Estimates, from a fitted model

Columns: ML-estimated forbidden gap [electron volts]; ML-estimated atomic volume [Å³]
As₀.₀₈P₀.₉₂, 0.46 20.2
cubic Sb₀.₁GaP₀.₉ (space group F4̄3m, No. 216), 1.96 21.0
Rb₃VO₄, 4.04 20.2
Lu2CoO4, 3.12 12.71
K₂CoO₂, 2.34 19.37
La₃GaSe₅O, 1.67 24.3
KSe₄, 1.82 30.2
Na₀.₉₇Ag₀.₀₃BiS₂, 0.97 24.0
Rb₆CuNi₂Bi₂Cl₁₈, 2.10 27.9
Ti2Co2AsS5, 0.24 16.02
Tb₃FeBiS₇, 0.95 21.7
cubic Nb₂Sn₂Se₇ (space group Fd3̄m, No. 227), 0.64 24.2
Cu₂ZnSn₀.₇₄Si₀.₂₆S₄, 1.73 19.48
Mg2Ge0.88Si0.12 (space group Fm-3m), 0.70 21.6
TeGe₀.₀₆Pb₀.₉₄, 0.30 32.9
Pb₀.₂₅Mg₀.₇₅BiO₂I, 2.67 21.1
Ta₂Cu₃Se₁₁N, 1.16 23.4
BiOBr₀.₄I₀.₆, 1.83 22.9
AgLaHgS₃, 2.17 23.2
Cu₂HgSnTe₀.₈S₃.₂, 0.83 22.6
SmMn2O5, 1.49 11.30
H₂Zr₆O₁₃, 5.08 11.18
NbZnHO₄, 3.74 10.62
In0.25Ga3.75Y2S9, 2.73 21.8